a ZrOs/H-terminated diamond(110) Schottky contact was studied in ML-r2SCAN with HSE06 band edges (remark: this method failed a lab check), where its Schottky barrier Φ_n equals 4.53 eV. NiAs on ZnO(000-1) was studied in ML-r2SCAN with HSE06 band edges (remark: this method failed a lab check), where its Schottky barrier Φ_n equals 0.47 eV. Within ML-r2SCAN with HSE06 band edges, a Nb3In/AlGaN2(10-10) Schottky contact (remark: this method failed a lab check) is found to have a Schottky barrier Φ_n of 1.77 eV. an YIn3/6H-SiC(0001) Schottky contact was studied in ML-r2SCAN with HSE06 band edges (remark: this method failed a lab check), where its Schottky barrier Φ_n equals 0.99 eV. V5Si3 on InAlAs2(110) was studied in ML-r2SCAN with HSE06 band edges (remark: this method failed a lab check), where its Schottky barrier Φ_n equals 0.41 eV. Within ML-r2SCAN with HSE06 band edges, ZrAl3 on β-Ga2O3(001) (remark: this method failed a lab check) is found to have a Schottky barrier Φ_n of -0.08 eV. Within ML-r2SCAN with HSE06 band edges, a LuB2/Si(111) Schottky contact (remark: this method failed a lab check) is found to have a Schottky barrier Φ_n of 0.36 eV. Within ML-r2SCAN with HSE06 band edges, a Zr5Si3/AlAs(110) Schottky contact (remark: this method failed a lab check) is found to have a Schottky barrier Φ_n of 0.66 eV.